Learned estimates of DFT results (not simulated directly).

Hg14H8Cu2N2O10 (space group No. 14)
functional: ML-r2SCAN+rVV10 shifted to the HSE06 gap
long-wavelength refractive index: 2.5

TaO4Br (space group No. 15)
functional: ML-r2SCAN+rVV10 shifted to the HSE06 gap
long-wavelength refractive index: 2.1

Rb3Bi2Cl9 (space group P63/mmc)
functional: ML-r2SCAN+U+rVV10 shifted to the HSE06 gap
long-wavelength refractive index: 1.9

BiFeSbO6 (space group No. 147)
functional: ML-r2SCAN+U shifted to the HSE06 gap
long-wavelength refractive index: 2.6

Se14H19BrO4 (space group I-4m2)
functional: ML-r2SCAN+rVV10 shifted to the HSE06 gap
long-wavelength refractive index: 2.1

Tl2ZnGeSe4 (space group No. 121)
functional: ML-r2SCAN+rVV10 shifted to the HSE06 gap
long-wavelength refractive index: 3.0

Ba2CaAs6Pt3O21 (space group No. 74)
functional: ML-r2SCAN shifted to the HSE06 gap
long-wavelength refractive index: 1.9

KGa3O2(AsO4)2 (space group P1)
functional: ML-r2SCAN shifted to the HSE06 gap
long-wavelength refractive index: 1.7